Estimates, from a fitted model

# ML-estimated band gap [electronvolts]; ML-estimated polycrystalline Young's modulus [gigapascals]
Ge$_{0.04}$TePb$_{0.96}$: 0.30 60
LaInSe$_{3}$: 1.2 64
CaNi$_{2}$I$_{4}$Br$_{2}$: 2.1 23.3
CdGa$_{2}$Co$_{4}$Te$_{8}$: 0.78 58
Ba$_{6}$Ga$_{2}$SiSe$_{11}$: 2.4 48.5
SmTlS2 [R-3m]: 2.0 64
Li$_{2}$In$_{2}$GeTe$_{6}$: 1.2 29.9
Sb2S1.3O1.7: 2.3 47.7